# Surrogate-model predictions

Crystal & Symmetry & Method & m*_DOS,h [m_e] \\
\hline
Sr₃SiP₃BrO₁₂ & No. 21 & ML-r2SCAN & 7.2 \\
orthorhombic neodymium chromite & - & ML-r2SCAN & 7.5 \\
Sn₂MoF₈ & No. 2 & ML-r²SCAN+U+rVV10 & 4.1 \\
BiTa₃O₉ & No. 11 & ML-r2SCAN & 4.1 \\
YAgSe₂ & No. 19 & ML-r2SCAN & 0.65 \\
GaNbO₃ & No. 2 & ML-r2SCAN & 1.60 \\
CuSc3O6 & P-1 & ML-r2SCAN & 4.7 \\
Fe₂CuVS₆ & No. 14 & ML-r²SCAN+U & 3.08 \\
Ba₂RaBr₆O₁₈ & No. 43 & ML-r2SCAN & 12.2 \\
H₅IN₅O₄ & No. 2 & ML-r²SCAN+rVV10 & 8.9 \\
RbSr₂Ta₃O₁₀ & No. 166 & ML-r2SCAN & 6.3 \\
Sr₁₂Fe₆CoMo₅O₃₅ & No. 15 & ML-r²SCAN+U & 4.3 \\
SnWS₃ & No. 12 & ML-r²SCAN+rVV10 & 1.06 \\
NaSnO(AsO₄) & No. 15 & ML-r²SCAN+rVV10 & 6.1 \\
Na₈CdSb₂O₁₀ & No. 2 & ML-r2SCAN & 12.6 \\
RhSi₂O(AsO₄)₃ & No. 150 & ML-r2SCAN & 15.7 \\